ML-r2SCAN+U gives TaMnLaSrO<sub>6</sub> (Cm) (remark: without LO-TO splitting) a maximum zone-center phonon frequency (no LO-TO splitting) of 776 cm^-1.